Machine-learning estimates, not calculations

Formula, Theory, Remark, Result
Ba2ZrS4(001) with a Ti3O(10-10) overlayer, ML-estimated r²SCAN+rVV10, this method failed a lab check: work of separation, work per unit area to separate the interface into two free surfaces 1.78 J/m^2
HoRh(110) with a NbTe2(10-1) overlayer, ML-estimated r²SCAN+rVV10, -, work per unit area to separate the interface into two free surfaces 1.5 J/m^2
La(111) deposited on Ti-terminated Ti2AlC(0001), ML-estimated r²SCAN+rVV10, "this method has passed no lab check, and failed one on pairs that react", reversible work per unit area to separate the interface into two free surfaces 2.77 J/m^2
Im-3m Nb(100) on P63/mmc Cr2AlC(0001), ML-estimated r²SCAN+rVV10, -, work per unit area to separate the interface into two free surfaces 4.51 J/m^2
PaAs2(001) with a TbHg(100) overlayer, ML-estimated r²SCAN+rVV10, -, work per unit area to separate the interface into two free surfaces 2.44 J/m^2
C2/m TaSb2(001) on Pm-3m Na3OCl(110), ML-estimated r²SCAN+rVV10, this method failed a lab check: work of separation, work per unit area to separate the interface into two free surfaces 0.96 J/m^2
PdCoO2(01-12) with a NbSe2(0001) overlayer, ML-estimated r²SCAN+rVV10, -, work per unit area to separate the interface into two free surfaces 0.91 J/m^2
P6/mmm LaGa2(0001) on Fd-3m LuRh2(110), ML-estimated r²SCAN+rVV10, -, work per unit area to separate the interface into two free surfaces 3.67 J/m^2